# Properties predicted by machine learning (not first-principles results)

ML-DFT (r2SCAN) gives KRbV2F12 [R-3m] an energy offset between the first and second valence bands of 0.00 eV.